Estimated by a model fitted to DFT

According to ML-estimated r2SCAN, Hf_i with charge +2 in SiC (P63mc) (4H) has a migration barrier of 2.22 eV.
According to surrogate HSE06, an empty Al lattice site in the first coordination shell of Se occupying one O site in α-Al2O3 has a defect-pair binding energy for Se_O(+2) + v_Al(0) → Se_O–v_Al(+2) of 6.08 eV.
At the estimated HSE06 level, the Se_O-O_i pair in α-quartz SiO2 (remark: shallow levels aren't counted) shows a location of ε(+2/+1) above the valence band edge of 0.84 eV.
According to ML-HSE06, one Pt atom in place of a host Si atom with the Ge_Si substitutional defect as its nearest neighbour in silicon has a binding energy in the neutral charge state of 0.1 eV.
At the ML-HSE06 level, Sb on B's site next to Y on B's site in BN (F-43m) shows a binding energy (positive if they attract) (between neutral defects) of 0.48 eV.
At the ML-HSE06 level, C(As) diffusing via V(As) in charge state -2 in zinc-blende GaAs shows a hopping barrier for long-range diffusion of 2.38 eV.
According to surrogate r2SCAN, Mo on interstitial sites in charge state 0 in BAs (zinc-blende) has a rate-limiting migration barrier of 2.52 eV.
According to estimated HSE06, Sn substituting for In beside a S atom occupying an O site in bixbyite In2O3 has a stabilization energy of the pair in S_O(+4) + Sn_In(+1) → S_O–Sn_In(+5) of -1.43 eV.
At the surrogate HSE06 level, Nb replacing a Zn atom paired with W in place of one In atom in InGaZnO4 (P2/m) (an ordered alloy) (remark: shallow levels aren't counted) shows a ε(+3/+2) referenced to the valence band edge of 2.37 eV.
At the ML-predicted HSE06 level, the nearest-neighbour configuration of the N_i defect and Zn on the Zr sublattice in Hf0.5Zr0.5O2 in hafnia's polar orthorhombic form, with Hf and Zr in alternate (001) planes shows a binding energy (positive if they attract) (between neutral defects) of 3.96 eV.
At the ML-estimated HSE06 level, Cd substituting for In with substitutional Te on the P site as its nearest neighbour in cubic InP (F-43m) shows a fixed-charge binding energy (q = 0) of 0.48 eV.
At the ML-HSE06 level, Ta migration by the interstitial mechanism in GaSb (F-43m) (zinc-blende, charge +2) shows a migration barrier of 1.67 eV.
According to estimated HSE06, Ge on Zn's site next to interstitial Mn in wurtzite ZnO (P63mc) has a binding energy associated with Ge_Zn(+2) + Mn_i(+1) → Ge_Zn–Mn_i(+3) of -0.88 eV.
According to surrogate HSE06, the first-neighbour pair formed by Al occupying one Mg site and substitutional Nb on the Mg site in rock-salt MgO has a binding energy (positive if they attract) (Al_Mg(+1) + Nb_Mg(0) + e⁻ → Al_Mg–Nb_Mg(0)) of 0.39 eV.
According to ML-estimated HSE06, migration of interstitial As in Cu2O (Pn-3m) (cuprite, charge +3) has a migration enthalpy of 1.03 eV.
According to surrogate HSE06, Re at a site normally held by Ti immediately neighbouring P substituting for Ti in rutile TiO2 has a reaction energy gain for P_Ti(+1) + Re_Ti(+3) → P_Ti–Re_Ti(+4) of 0.29 eV.
At the estimated HSE06 level, one Re atom in place of a host Hf atom as a nearest neighbour of substitutional Sn on the Hf site in baddeleyite-type HfO2 shows a binding energy (positive if they attract) (between neutral defects) of 0.01 eV.
At the surrogate HSE06 level, the Hf_Ga-V_Ga pair in wurtzite GaN (remark: shallow levels aren't counted) shows a -1/-2 charge-state transition energy above the VBM of 1.83 eV.
At the ML-HSE06 level, Ge at a site normally held by Al and As substituting for La side by side in rhombohedral LaAlO3 (remark: shallow levels aren't counted) shows a transition level above valence band (-1/-3) of 4.79 eV.
At the ML-estimated HSE06 level, Cl on O's site next to interstitial C in monoclinic ZrO2 shows an association energy for Cl_O(-1) + C_i(-2) → Cl_O–C_i(-3) of 0.49 eV.
According to ML-predicted HSE06, C substituting for O paired with a S atom occupying an O site in hexagonal La2O3 (P-3m1) (remark: shallow levels aren't counted) has a +8/+6 ionization level above the VBM of 1.06 eV.
According to ML-HSE06, a nearest-neighbor pair of a Ca_Al substitution and an As_N substitution in wurtzite AlN has a binding energy of the pair in charge state +1 of 1.4 eV.
At the surrogate HSE06 level, the Ta_W-Zn_W complex in bulk 2H-WS2 shows a binding energy for Ta_W(-1) + Zn_W(0) + h⁺ → Ta_W–Zn_W(0) of 0.34 eV.
At the surrogate HSE06 level, the Mg_Si-Zn_Si complex in ZrSiO4 (I41/amd) shows a pair binding energy (Mg_Si(-2) + Zn_Si(-2) → Mg_Si–Zn_Si(-4)) of -1.35 eV.